# Output of a DFT surrogate for possibly hypothetical materials (not simulated directly)

We ran ML-DFT-r2SCAN on a dilute Zr impurity in body-centered cubic Ta and found that its solution energy relative to the elemental solute is 0.67 eV.